Note: every value here is a machine-learned estimate of the named method's result; none was calculated or measured. Some random noise has been added.

In the case of one manganese atom in an interstitial position at the silicon(100) face beneath a layer of lanthanum tristannide (remark: an idealized interface), the segregation energy (dopant energy at the best interface site minus that inside the semiconductor) from estimated r²SCAN is -1.30 eV.
With the estimated r²SCAN functional, the segregation energy per atom (most stable interface position minus a position inside the semiconductor) for the zirconium/silicon(111) interface with gallium on the Si sublattice (remark: an idealized interface) works out to about -0.9 eV.
Method: estimated r²SCAN; property: interface segregation energy (referenced to the dopant inside the semiconductor, negative if the best interface site attracts it); structure: copper on silicon(100) with the Mo_i defect at the interface (remark: an idealized interface); value: -1.2 eV.
The relaxed work of separation (impurity left on the energetically preferred surface) for an overlayer of copper(111) on rutile-structured magnesium fluoride (100) with 0.13 ML of boron at the buried interface (remark: this method failed a lab check: a work of adhesion's change between two substrates), according to estimated r2SCAN+rVV10, is 0.40 J/m^2.
Our estimated r²SCAN estimate of the energy of segregation (dopant at the optimal interface site minus dopant in the semiconductor) for substitutional sulfur at an interface site in the ZrIr2 (relaxed from COD 1522490)/silicon(100) stack (remark: an idealized interface) is about -2.0 eV.
According to estimated HSE06, the binding energy of the complex for neutral defects (positive if bound) for a Fe atom occupying a La lattice site complexed with a P atom occupying an O lattice site in rhombohedral lanthanum aluminum oxide (R$\bar{3}$c) equals about 2.5 eV.
[estimated r²SCAN] The work of adhesion (energy per area to part the interface into relaxed surfaces, leaving the impurity where the energy is lower) for the aluminum(001)-on-ζ-Fe2N-structured dimolybdenum carbide (110) interface carrying nitrogen at 3/4 monolayer coverage (remark: not checked against measurements) is 2.3 J/m^2.
For reference, the estimated HSE06 complex binding energy (positive = bound) for neutral defects for the Ti–Sc complex (Ti(Si)–Scᵢ) in silicon-I is 1.4 eV.
With estimated HSE06, the binding energy for neutral pair from neutral constituents (positive if bound) for a vacancy of Ge next to Na on Si's site in zinc-blende SiGe (F-43m, an ordered alloy) is about 2.3 eV.
